Estimates for ideal, clean interfaces

Crystal  Method  Work of separation [J/m²]
Pm-3m TmAu(100) on P-3m1 PdTe2(0001)  ML-r2SCAN+rVV10  2.5